Compound; Symmetry; System; Theory; Remark; Result
monoclinic Ge2S4F; C2, no. 5; -; ML-r²SCAN+rVV10; -; electron effective mass 0.8 electron masses
tetragonal CsAuCl3 (112) with a cubic Ba2MgWO6 (100) overlayer; -; -; ML-r²SCAN+rVV10 with HSE06 band edges; -; valence offset (film less substrate) -0.7 eV
amorphous Si76Al24 oxynitride with 93% N; -; -; ML-r2SCAN; a learned potential made the glass; static dielectric constant 9
amorphous MgO-SiO2-TiO2 (32 mol% SiO2 and 10 mol% TiO2, balance MgO); -; -; ML-r2SCAN; a learned potential made the glass; predicted gap with tail states 3.4 eV
cubic MgPd (100)/hexagonal K3As (0001) Schottky contact; -; -; ML-r²SCAN+rVV10 with HSE06 band edges; this method failed a lab check; electron barrier -0.1 eV
monoclinic Ba3LaSiTeO9; Cc, no. 9; -; ML-r2SCAN; -; hole mass 8 m_e
rhombohedral K3Gd8Fe(PO3)2(SO4)6·6H2O(0001) surface; R-3, no. 148; -; ML-r²SCAN+U+rVV10; -; ionization energy 5.4 eV
tetragonal AlZn3Os3Ru; P-4m2, no. 115; -; ML-r2SCAN; -; plasma frequency 4.0 eV
amorphous HfO2-Al2O3-ZrO2 (14.9 mol% Al2O3 and 10.3 mol% ZrO2, balance HfO2); -; -; ML-r²SCAN+rVV10; a learned potential made the glass; formation energy -3.6 eV/atom
monoclinic C6H10GdN3O11P2; C2/c, no. 15; V_O, in the growth that favours it most; ML-r²SCAN with HSE06 band edges; further charges may be stable; formation energy with Fermi level in mid gap 2.0 eV
Hf4CuSi4 on 4H-SiC(0001); -; -; ML-r2SCAN; -; interface energy 1.7 J/m²
β-Ga2O3/β-AlGaO3, pseudomorphic on β-Al1.25In0.5Ga0.25O3(010); -; -; an ML model of a dielectric-dependent hybrid with spin–orbit coupling; this method failed a lab check; electron barrier from the first layer into the second 1.1 eV
P-6m2 MoP(10-10) on Pm-3m HoRh(110); -; -; ML-r²SCAN+rVV10; this method failed a lab check; work of separation 3.3 J/m²
cubic Ac3YO6; Ia-3, no. 206; H_i, in the growth that favours it most; ML-r²SCAN with HSE06 band edges; further charges may be stable; formation energy with Fermi level in mid gap 0.3 eV
hexagonal BN; P6_3mc, no. 186; interstitial boron (B_i) diffusion, ion charge: 3, path: the easiest; ML-r²SCAN on a learned potential's paths; -; migration barrier 0.9 eV
tetragonal SrMgSbF; P4/nmm, no. 129; Te_Sb; ML-HSE06; further charges may be stable; transition level above valence band (+1/0) 1.7 eV
orthorhombic KYTe2; P222_1, no. 17; -; ML-r²SCAN+rVV10; without LO-TO splitting; highest zone-center phonon 179 cm⁻¹
Y (0001)–monolayer PtTe2 interface; -; -; ML-r²SCAN+rVV10; -; unrelaxed work of separation 2.1 J/m²
monoclinic Cu2Ag3Au4; C2/m, no. 12; -; ML-r2SCAN; -; plasma frequency 7.7 eV
β-Al1.25In0.25Ga0.5O3/β-Al0.25Ga1.75O3, pseudomorphic on β-Al0.25Ga1.75O3(−201); -; -; an ML model of a dielectric-dependent hybrid with spin–orbit coupling; this method failed a lab check; hole barrier from the first layer into the second -0.1 eV
W(110) on GeO2(0001) (quartz structure); -; -; ML-r²SCAN+rVV10; this method failed a lab check; work of separation 1.3 J/m²
cubic NaBaAsTe3; Fm-3, no. 202; V_Te^0, Te-rich; ML-r²SCAN+rVV10; -; formation energy 1.3 eV
orthorhombic SrCa3In8O16; Pbca, no. 61; -; ML-r²SCAN+rVV10; -; predicted band gap 2.3 eV
LiCa2Be17N13; Ama2; -; ML-r2SCAN; without LO-TO splitting; highest zone-center phonon 1051 cm⁻¹
tetragonal AgLaOS (001)/orthorhombic Ca3GeO (121); -; -; ML-r²SCAN+rVV10; this method failed a lab check; work of separation 1.9 J/m²
monoclinic MoO2 (010)/hexagonal AlN (10-10) Schottky contact; -; -; ML-r²SCAN+rVV10 with HSE06 band edges; this method failed a lab check; electron barrier 3.5 eV
MgGa2Se4; I-42m; -; ML-HSE06; -; predicted band gap 2.2 eV
InP/InAs0.75Sb0.25, pseudomorphic on GaAs(001); -; -; ML-HSE06 with spin–orbit coupling; this method failed a lab check; electron barrier from the first layer into the second -0.4 eV
tetragonal WNi6Ag; P4/mmm, no. 123; -; ML-r2SCAN; -; predicted band gap 0.0 eV
rhombohedral ThCd3P2Se2; R3m, no. 160; -; ML-r2SCAN; -; static dielectric constant 14
RbErTi2O6; R-3; -; ML-PBE0; -; static dielectric constant 16
NbC (100)–monolayer Bi2Se3 interface; -; -; ML-r²SCAN+rVV10; -; unrelaxed work of separation 0.7 J/m²